formula  functional  remark  Young modulus [GPa]
amorphous Ge₀.₁₆B₀.₃₆Se₀.₁₄S₀.₃₄  ML-r2SCAN+rVV10  a learned potential made the glass  40
amorphous Co70Mg20Al10 oxide  ML-r2SCAN+rVV10  a learned potential made the glass  114
amorphous Ba₀.₅₃Al₀.₃₁Si₀.₁₆O₁.₃₁₅  ML-r2SCAN+rVV10  a learned potential made the glass  55
amorphous Ge54Se28Te18  ML-r2SCAN+rVV10  a learned potential made the glass  33
amorphous Zr₀.₇₅Nb₀.₂₅O₂.₁₂₅  ML-r2SCAN+rVV10  a learned potential made the glass  125
amorphous Sc₀.₁₉Si₀.₅₁N₀.₃ (ρ = 2.445 g/cm³)  ML-r2SCAN+rVV10  a learned potential made the glass  142
amorphous Bi56Mo44  ML-r2SCAN  a learned potential made the glass; the modulus is about 15% above a fully relaxed glass's  45
amorphous Ge44Al18Te38  ML-r2SCAN+rVV10  a learned potential made the glass  46